YO2H2Br (P21/m, monoclinic), T = 300 K by ML-DFT (r2SCAN) -> κ_lat without phonon-isotope scattering 4.3 W/m·K
CdMg2P2O8 (Cmce, orthorhombic) by ML-DFT (r2SCAN) -> isotopically pure average lattice thermal conductivity at 300 K (r2SCAN, BTE) 4.2 W/m·K
K2Rb2AsH2Au3 (C2/c), temperature: 300 by ML-r²SCAN+rVV10 -> isotopically pure average lattice thermal conductivity at 300 K (r2SCAN, BTE) 0.59 W/m·K
ZnMg4Se3S2 (C2, monoclinic), T = 300 K by ML-DFT (r2SCAN) -> κ_lat without phonon-isotope scattering 12.1 W/m·K
Ba4Nb2O9 (P-3c1), at 300 K by ML-DFT (r2SCAN) -> κ_lat without phonon-isotope scattering 1.07 W/m·K
CaSrP3O2N5 (C2/c, monoclinic), T = 300 K by ML-DFT (r2SCAN) -> κ_lat without phonon-isotope scattering 4.1 W/m·K
Cu2Fe2SiPo3Se2 (Cmc21, orthorhombic), temperature: 300 by ML-DFT (r2SCAN) -> isotopically pure average lattice thermal conductivity at 300 K (r2SCAN, BTE) 2.12 W/m·K
Ba2In2O5 (P4/mmm) by ML-DFT (r2SCAN) -> isotopically pure average lattice thermal conductivity at 300 K (r2SCAN, BTE) 1.98 W/m·K